Estimates, from a fitted model

Columns: ML-estimated formation enthalpy per atom [eV atom⁻¹]; ML-estimated room-temperature thermal conductivity [W/(m K)]
MnNi2C, -0.06, 15.6
La2Ni, -0.22, 2.99
MgHCl, -1.25, 5.00
Cr<sub>3</sub>Sb<sub>7</sub>, -0.07, 3.51
La<sub>19</sub>HgPdPb<sub>9</sub>, -0.67, 0.64
SnS<sub>3</sub>O<sub>8</sub>, -1.33, 2.21
Na<sub>2</sub>Ni, 0.12, 54
KNi2Sn, -0.14, 22.7
Sb3P5, -0.04, 5.5
Li<sub>5</sub>Gd<sub>2</sub>NbSe<sub>4</sub>O<sub>20</sub>, -2.03, 1.76
SrCl<sub>6</sub>, -1.23, 0.85
Fe<sub>2</sub>C<sub>2</sub>O<sub>4</sub>, -1.17, 5.9
LuO3Os, -2.36, 4.27
In<sub>3</sub>Se<sub>4</sub>, -0.61, 3.66
Ca(KSe)2, -1.69, 2.23
ZrGeV<sub>2</sub>, -0.55, 15.2
Na<sub>2</sub>Pb<sub>2</sub>Se<sub>3</sub>O<sub>9</sub>, -1.27, 1.12
SrBa<sub>2</sub>Cr<sub>5</sub>O<sub>12</sub>, -2.60, 2.47
KFeI<sub>4</sub>, -0.79, 0.76
In<sub>0.7</sub>Sc<sub>0.3</sub>GaMgO<sub>4</sub>, -2.62, 7.9
K3InN2, -0.10, 2.85
Y<sub>2</sub>O, -2.15, 11.0
GeHg<sub>3</sub>, 0.08, 12.8
NaTi<sub>3</sub>ClO<sub>10</sub>, -2.25, 2.02